Learned estimates of DFT results (not first-principles results).

Ba2CsPaS5 in C2/c, no. 15, temperature: 300 | ML-r2SCAN+rVV10 | isotope-pure κ_ph at T = 300 K, averaged over directions (BTE, r2SCAN): 1.18 W/mK
Cl2GeO12Ra6Ru2 in P-3m1, no. 164, at T = 300 K | ML-DFT-r2SCAN | lattice thermal conductivity without isotope scattering: 1.11 W/mK
C4H8AgNO3S2 in P21/c, no. 14 | ML-DFT-r2SCAN | isotope-pure κ_ph at T = 300 K, averaged over directions (BTE, r2SCAN): 0.82 W/mK
Ca2O3Zn in P-3, no. 147, at T = 300 K | ML-DFT-r2SCAN | lattice thermal conductivity without isotope scattering: 4.7 W/mK
Ba6FH12NRu2 in P4/mnc, no. 128, at T = 300 K | ML-DFT-r2SCAN | lattice thermal conductivity without isotope scattering: 2.28 W/mK
Al3Li3MnO7 in P21, no. 4, at T = 300 K | ML-r2SCAN+U | lattice thermal conductivity without isotope scattering: 11.5 W/mK
AsS3Sb in Pnma, no. 62, at T = 300 K | ML-r2SCAN+rVV10 | lattice thermal conductivity without isotope scattering: 1.32 W/mK
CaF4Sn in P4/mmm, no. 123, temperature: 300 | ML-DFT-r2SCAN | isotope-pure κ_ph at T = 300 K, averaged over directions (BTE, r2SCAN): 2.54 W/mK
CdO8P2Th in P-1, no. 2, at T = 300 K | ML-DFT-r2SCAN | lattice thermal conductivity without isotope scattering: 1.68 W/mK
NaS4YZn2 in I-42m, no. 121 | ML-r2SCAN+rVV10 | isotope-pure κ_ph at T = 300 K, averaged over directions (BTE, r2SCAN): 3.04 W/mK
DyNaTe2 in R-3m, no. 166 | ML-DFT-r2SCAN | isotope-pure κ_ph at T = 300 K, averaged over directions (BTE, r2SCAN): 2.34 W/mK
InGaSiF6 in P3m1, at 300 K | ML-DFT-r2SCAN | lattice thermal conductivity without isotope scattering: 0.62 W/mK
CeTb3Te6 in P21/m, at 300 K | ML-DFT-r2SCAN | lattice thermal conductivity without isotope scattering: 1.57 W/mK
Sr3Fe2TiO8 in R3m, at 300 K | ML-r2SCAN+U | lattice thermal conductivity without isotope scattering: 2.28 W/mK
HfN8Sc5Ta in Immm, no. 71, temperature: 300 | ML-DFT-r2SCAN | isotope-pure κ_ph at T = 300 K, averaged over directions (BTE, r2SCAN): 12.6 W/mK
Ga2SbAs in Pmc21, at 300 K | ML-r2SCAN+rVV10 | lattice thermal conductivity without isotope scattering: 21.8 W/mK